α-CdP2(100)/α-BiTaO4(010) stack by ML-r2SCAN+rVV10 (remark: this method failed a lab check) -> work of separation 0.68 J/m²
amorphous Fe-Zr-Co-Ni alloy (29 at.% Zr, 25 at.% Co and 11 at.% Ni, balance Fe) by ML-r2SCAN meta-GGA (remark: a learned potential made the glass; the modulus is about 15% above a fully relaxed glass's) -> Young's modulus 115 GPa